| Crystal | Space group | System | Functional | Surface energy [J m⁻²] |
|---|---|---|---|---|
| Zr3O3N2 | Cmcm | (023) surface | ML-r²SCAN | 1.2 |
| Ag₂CuTaNb₂O₆(0001) surface | P6₃/mmc | - | ML-r²SCAN | 1.0 |
| Cu₄W₃TeO₁₆(010) surface | P2 | - | ML-r²SCAN | 0.6 |
| Ag₆Al₅(312) surface | Cm | - | ML-r²SCAN | 0.9 |
| MnIn15As15Te | R3m | (01-18) surface | ML-r²SCAN | 0.6 |
| MgIn₂GeN₄(110) surface | I-4 | - | ML-r2SCAN+rVV10 | 2.1 |
| KRb₃Mg₂V₄O₁₄(0001) surface | R-3m | - | ML-r2SCAN+U | 0.4 |
| Rb₃LiRu₂O₈(01-12) surface | P-3m1 | - | ML-r²SCAN | 0.3 |
| Sc₂V₃Si₄(100) surface | P2₁/c | - | ML-r²SCAN | 1.9 |
| WFe₄Al(111) surface | F-43m | - | ML-r²SCAN | 2.5 |
| Sc₂NbCo₂(011) surface | Immm | - | ML-r²SCAN | 1.9 |
| BaCd₃O₄(110) surface | Pmc2₁ | - | ML-r²SCAN | 0.7 |
| ZrMo₂N(112) surface | P4/nmm | - | ML-GGA-PBEsol | 2.7 |
| gallium(III) phosphide(11-20) surface | P6₃/mmc | - | ML-r²SCAN | 0.4 |
| Rb2SnTe5Se | Cc | (010) surface | ML-r2SCAN+rVV10 | 0.3 |
| Mo₅N₆(11-25) surface | P6₃/mcm | - | ML-r²SCAN | 2.3 |